All results below come from a machine-learned surrogate that estimates what the named method would give; none is a calculation or measurement. Some random noise has been added.

Applied to the defect in germanium made by adding one Mo atom in an interstitial position to the N4V complex, surrogate HSE06 gives the incremental binding energy (separate cluster and interstitial minus the combined complex, all neutral) as 1.48 eV.
The pair dissociation energy (energy needed to split the neutral pair into isolated neutral defects) for the nearest-neighbour pair of Zr substituting for Si and the Mg-on-Si substitution in silicon, according to surrogate HSE06, is 2.00 eV.
For the Zn4V complex in germanium after capturing the Au_i defect (remark: all defects neutral), we find the surrogate HSE06 binding energy of the added interstitial to be 3.9 eV.
Modelling a complex of W substituting for Ge and the Ba_Ge substitutional defect at nearest-neighbour separation in SiGe, ordered as zinc blende (the real alloy is random) with surrogate HSE06, one finds that the neutral binding energy (referenced to the two isolated neutral defects, positive if pairing is favoured) is 1.0 eV.
Surrogate HSE06 puts the neutral-interstitial binding energy for the defect in germanium made by adding the Pd_i defect to a complex of one vacancy and one Se on adjoining lattice sites at 3.53 eV.
For the complex binding energy (sum of the two neutral formation energies minus that of the neutral pair) of Ni at a site normally held by Ge and the Nb-on-Ge substitution on neighbouring sites in SiGe, surrogate HSE06 yields 1.5 eV.
If you need the trap binding energy (last interstitial only, all species neutral, positive if trapped) for the defect in Ge made by adding one Ti atom in an interstitial position to the Bi3V complex, surrogate HSE06 gives 1.5 eV.
